# Estimates from a network trained on simulations for possibly hypothetical materials

Compound & Space group & Functional & E$_{surf}$ [J m-2] \\
\hline
Sc$_{2}$WSi$_{6}$(11$\bar{2}$2) surface & P6$_{3}$/mmc, hexagonal & ML-r2SCAN & 1.4 \\